# Learned estimates of DFT results for materials that may not exist

Crystal; Theory; Result
Ag2BaS2 (0001)/Ca3WO6 (001) heterointerface; ML-r2SCAN+rVV10 with HSE06 band edges; valence band offset (Ag2BaS2 relative to Ca3WO6) 1.66 eV
hexagonal CdSe (10-10)/CoF2 (100) heterointerface; ML-r2SCAN+rVV10 with HSE06 band edges; valence band offset (CdSe relative to CoF2) 1.34 eV
rhombohedral BaTiO3 (11-20)/Li2O (111) heterointerface; ML-r2SCAN+rVV10 with HSE06 band edges; valence band offset (BaTiO3 relative to Li2O) -1.48 eV
CdP2 (100)/hexagonal BN (0001) heterointerface; ML-r2SCAN+rVV10 with HSE06 band edges; valence band offset (CdP2 relative to BN) 2.14 eV